compound & symmetry & case & functional & remark & result \\
\hline
ZrSi2O6 & P-31m & - & ML-DFT (r2SCAN) & - & incompressibility 271 GPa \\
KLiB$_2$C$_2$ & P6$_3$/mmc & - & ML-DFT (r2SCAN) & - & ion-clamped dielectric constant (r²SCAN) 8.8 \\
La$_2$O$_2$Te & I4/mmm & point defect C$_{O}$ & ML-r2SCAN with HSE06 band edges & further charges may be stable & (0/-1) defect level above the top of the valence band 0.93 eV \\
RhTa$_3$S$_6$ & P6$_3$22 & - & ML-r2SCAN, from the Fermi surface & - & mean intraband plasma frequency 1.81 eV \\
a-Ti-Se-As (38 at.% Se and 17 at.% As, balance Ti) & - & - & ML-r2SCAN with HSE06's shift & a learned potential made the glass; this method failed a lab check & predicted optical gap E$_{opt}$ from Tauc extrapolation 2.16 eV \\
Sr$_2$SnS$_4$ (010)/thallium hexachloroplatinate (100) heterojunction & - & - & ML-r2SCAN+rVV10 with HSE06 band edges & - & barrier height for holes going from Sr$_2$SnS$_4$ to Tl$_2$PtCl$_6$ 1.21 eV \\
body-centered cubic V & - & dilute Sn dopant & ML-DFT (r2SCAN) & - & solution energy referenced to the solute's elemental chemical potential -0.46 eV \\
Sm$_5$Os$_2$ & C2/c & - & ML-DFT (r2SCAN) & - & Drude plasma energy ħΩ_p 1.87 eV \\
FeZn$_3$ & Pm$\bar{3}$m & - & ML-DFT (r2SCAN) & - & average linear thermal expansivity at room temperature 17.4 10⁻⁶/K \\
Rb7Ti8O20 & P21/m & - & ML-DFT (r2SCAN) & - & predicted VBM–CBM gap 0.06 eV \\
a-B-Nb-Ni (15 at.% Nb and 10 at.% Ni, balance B) & - & - & ML-DFT (r2SCAN) & a learned potential made the glass & material density 6.10 g/cc \\
PbTi$_3$O$_7$ (100)/copper(I) sulfide (100) heterojunction & - & - & ML-r2SCAN+rVV10 with HSE06 band edges & - & barrier height for holes going from PbTi$_3$O$_7$ to Cu$_2$S -1.34 eV \\
Y$_4$AuTeS$_2$ & P2/m & (100) face & ML-r2SCAN+rVV10 & - & WF 3.75 eV \\
ZrTiNbCoPt8 & Immm & - & ML-DFT-PBEsol & - & electron-phonon resistivity at 300 K 21.4 uOhm cm \\
a-Si-La-O (cation ratio Si:La = 93:7) & - & - & ML-DFT (r2SCAN) & a learned potential made the glass & predicted E$_{gap}$ (incl. tail states) 4.86 eV \\
Ca$_2$MgWO$_6$ & I4/m & point defect Nb$_{W}$ & ML-r2SCAN with HSE06 band edges & further charges may be stable & (0/-1) defect level above the top of the valence band 1.03 eV \\